SrCaMgAsP (Cmc21) / ML-r2SCAN+rVV10 / effective mass of holes: 0.64 m_e
Hg5Bi2As3Se10Cl5 (P21/m, No. 11) / ML-r2SCAN+rVV10 / effective mass of holes: 1.64 m_e
K3NaZn2Ge2 (Pm, No. 6) / ML-r2SCAN / effective mass of holes: 1.06 m_e
KYMnNb2AuS8 (I222, No. 23) / ML-r2SCAN+rVV10 / effective mass of holes: 2.60 m_e
Li7NbRe2Mo2O19 (P4/mbm, No. 127) / ML-r2SCAN+rVV10 / effective mass of holes: 4.9 m_e
Tl3FeB2C6O18 (R-3) / ML-r2SCAN+U / effective mass of holes: 5.0 m_e
AsTeS2 (P1, No. 1) / an ML model of a calculation of effective masses (r2SCAN on HSE06's structure, without spin-orbit coupling) / mean hole effective mass mh*: 1.07 m_e
KZn2Po2 (C2/m, No. 12) / ML-r2SCAN / effective mass of holes: 0.48 m_e